# Estimates from a network trained on simulations (not first-principles results)

ML-r²SCAN gives the (201) facet of tetragonal Nb₂SiTi [P4₂/mmc, No. 131] a work function φ of 3.83 eV.
ML-r²SCAN gives the (0001) surface of MnPd3Al2 [P-3m1] a work function φ of 4.09 eV.
ML-r2SCAN+rVV10 gives the (20-1) surface of Ti5Hf [C2/m] a work function φ of 3.77 eV.
ML-r2SCAN+rVV10 predicts that the (011) surface of V2Te3Se [Pm] has a work function φ of 5.08 eV.
ML-GGA-PBEsol predicts that the (210) facet of cubic BaNbO₃ [Pm3̄m, No. 221] has a work function φ of 2.20 eV.
ML-r²SCAN predicts that the (10-13) surface of Sr2ThFeCoAs2 [P63mc] has a work function φ of 2.88 eV.
ML-r²SCAN gives the (0001) surface of Hf2Ta2C2AsP [P3m1] a work function φ of 5.45 eV.
ML-r²SCAN predicts that the (101̄1) facet of hexagonal Be₂Mn [P6₃/mmc, No. 194] has a work function φ of 4.52 eV.